Estimates, from a fitted model

Columns: ML-estimated thermal conductivity [W/(m K)]; ML-estimated volume per atom [Å³]; ML-estimated highest phonon frequency [meV]
ClK2LaO9Ti2, 1.19, 14.62, 117
TeSb4S8, 0.98, 25.2, 45.4
Cu5Sb3Ir4Cl6O15, 2.81, 15.03, 94.7
Y2Mg3Si3O12, 4.26, 11.17, 124
Sr4TbB3O10, 1.50, 13.66, 164
TmScO3, 2.92, 12.08, 82.8
Al0.7B0.3N, 19.9, 9.33, 123
WCrSe6, 2.09, 24.0, 43.9
Ga2S6SiSr, 0.96, 22.0, 68.2
BaCu2S4Zn, 1.11, 20.8, 45.0
In3Fe5O12, 8.3, 11.47, 87.1
Ba3Si2N7, 3.08, 16.64, 172
La0.9Sr0.1Zn, 8.8, 27.1, 18.4
Cs6BaMo2S10, 0.60, 34.1, 62.2
BrH2O2Tb, 1.59, 13.02, 289
CeTm0.704Te0.176Sb, 1.68, 29.2, 21.6
AlFe2La, 4.72, 18.47, 41.8
SrCrS2, 2.11, 22.1, 46.1
Ca0.8Sr0.2TiGeO5, 2.58, 12.27, 109
Ca4GdB3F10, 1.72, 13.38, 115
HY(WO4)2, 2.88, 11.79, 178
Ba3InSb3 [P2_1/c, monoclinic], 0.80, 38.4, 20.4
Pb0.86Ge0.14O [Pnma], 1.37, 19.03, 78.0
DyFe4Sb12, 1.49, 22.2, 31.8
Sr4AuB3O10, 2.03, 13.25, 171
RbYb3F10, 1.92, 14.20, 67.0
Ba0.76Sr0.24F2, 3.15, 18.80, 37.7
Sc0.09Al0.91N, 12.1, 10.76, 101
Ag2O0.3S0.7, 0.421, 17.82, 53.5
GaBrO, 4.62, 20.9, 95.4
LuCu4As, 26.7, 14.57, 30.5
Cu3Sb0.9Te3As0.1, 0.65, 24.1, 25.5